Approximate values: calculated results with some random noise added.

For the relative energy E_rel on a lattice site in the 1st atomic plane of Si (main interface site taken as zero) for N replacing Ge or Si at the interface between Ge and the Si(001) substrate (1.69×10¹⁴ per cm²) (remark: another sort of site lies lower), the approximate r2SCAN meta-GGA value is about 0.26 eV.
Result for As in place of Ge or Si at the interface of Si0.5Ge0.5 on Si(110) (1.19×10¹⁴ per cm²) (remark: the alloy is an ordered stand-in), approximate HSE06 hybrid DFT level, energy change on moving the impurity from the main interface site to a substitutional site in the silicon interior: about 0.00 eV.
For interstitial Cu at the Si₀.₅Ge₀.₅/Si(110) interface (1.19×10¹⁴ per cm²) (remark: the alloy is an ordered stand-in), the energy at the Ge site in bulk Si₀.₅Ge₀.₅ relative to the main interface site expected from approximate r2SCAN meta-GGA is about 0.2 eV.
If you need the energy at the Si site in bulk Si₀.₇₅Ge₀.₂₅ relative to the main interface site for interstitial Br at the Si₀.₇₅Ge₀.₂₅/Si(110) interface (1.19×10¹⁴ per cm²) (remark: another sort of site lies lower; the alloy is an ordered stand-in), approximate r2SCAN meta-GGA gives -0.22 eV.
For C incorporated on the Sb sublattice at the InAs-on-GaSb(001) interface (1.33×10¹⁴ per cm²), we find the approximate r2SCAN meta-GGA relative energy E_rel at the antimony site in the 1st atomic plane of GaSb (main interface site taken as zero) to be 0.01 eV.
For gallium occupying Ge or Si lattice sites at the interface of Si₀.₅Ge₀.₅ on (001)-oriented silicon (1.69×10¹⁴ per cm²) (remark: the alloy is an ordered stand-in), we find the approximate HSE06 hybrid DFT energy at the Si site in the second atomic layer of Si₀.₅Ge₀.₅ relative to the main interface site to be 0.02 eV.
Property: relative energy E_rel on a lattice site in the 1st atomic plane of Ge (main interface site taken as zero); system: Zn substituting for Ge or Si at the interface of Ge grown on Si₀.₂₅Ge₀.₇₅(001) (1.59×10¹⁴ per cm²) (remark: the alloy is an ordered stand-in); approximate HSE06 hybrid DFT value: 0.04 eV.
The value we adopt for the approximate r2SCAN meta-GGA interfacial interstitial energy relative to the main interface site of interstitial H at the Si₀.₇₅Ge₀.₂₅/Si(110) interface (1.19×10¹⁴ per cm²) (remark: the alloy is an ordered stand-in) is 0.0 eV.
Q: What is the approximate r2SCAN meta-GGA E_rel (replacing Ga, GaN atomic layer 3, ref. main interface site) for In substituting for Al or Ga at the AlN/GaN(0001) interface (2.85×10¹⁴ per cm²)? A: 0.2 eV.
Method: approximate r2SCAN meta-GGA; property: interfacial interstitial energy relative to the main interface site; structure: O as an interstitial at the interface of Ge on Si(001) (1.69×10¹⁴ per cm²) (remark: a nearly equal site gives another shift); value: about 0.0 eV.
The approximate HSE06 hybrid DFT result for the relative energy E_rel on a lattice site in the 1st atomic plane of Ge (main interface site taken as zero) of interstitial chlorine at the interface of germanium grown on (001)-oriented silicon (1.69×10¹⁴ per cm²) (remark: another sort of site lies lower) is -0.37 eV.
Checked the approximate r2SCAN meta-GGA energy of an interstitial in bulk Ge relative to the main interface site for the Ge/Si₀.₂₅Ge₀.₇₅(001) heterojunction with Cl incorporated interstitially at the interface (1.59×10¹⁴ per cm²) (remark: another sort of site lies lower; the alloy is an ordered stand-in) and got 0.1 eV.
Question: For Te in place of Ge or Si at the interface of Si0.5Ge0.5 on Si(111) (1.95×10¹⁴ per cm²) (remark: the alloy is an ordered stand-in), what is the energy at the Ge site in bulk Si₀.₅Ge₀.₅ relative to the main interface site in approximate HSE06 hybrid DFT? Answer: 0.14 eV.
The approximate r2SCAN meta-GGA number for the energy of an interstitial in bulk Si relative to the main interface site of S replacing Ge or Si at the interface between Ge and the Si(110) substrate (1.59×10¹⁴ per cm²) is about 0.10 eV.
Q: What is the approximate r2SCAN meta-GGA relative energy E_rel at the arsenic site in the 1st atomic plane of In₀.₂₅Ga₀.₇₅As (main interface site taken as zero) for O incorporated on the As sublattice at the In₀.₂₅Ga₀.₇₅As-on-GaAs(001) interface (1.56×10¹⁴ per cm²)? A: about 0.0 eV.
